Properties predicted by machine learning for real and hypothetical materials (not simulated directly):

| Crystal | Space group | System | Theory | Workfunction [eV] |
|---|---|---|---|---|
| Nb4Zn3GaGe4 | P4/mmm | (100) surface | ML-r²SCAN+rVV10 | 4.4 |